Surrogate-model predictions

Calculations on S on Si's site next to interstitial H in zinc-blende SiC with surrogate HSE06 (remark: shallow levels aren't counted) yield a thermodynamic charge transition level (+3/+1) from the valence band of 0.55 eV.
With estimated HSE06, we obtain for the nearest-neighbour pair of Li occupying one Ga site and the Y-on-Ga substitution in wurtzite GaN (P63mc) (remark: shallow levels aren't counted) a (+1/0) level measured from the valence band maximum of 0.11 eV.
With estimated HSE06, we obtain for a Cu_Mg substitution paired with Sn in place of one Mg atom in MgO (Fm-3m) (remark: shallow levels aren't counted) a transition level above valence band (+1/-1) of 4.9 eV.
With estimated HSE06, we obtain for S at an O site paired with Si on the Al site in corundum (Al2O3) (remark: shallow levels aren't counted) a -2/-3 thermodynamic level (from VBM) of 7.75 eV.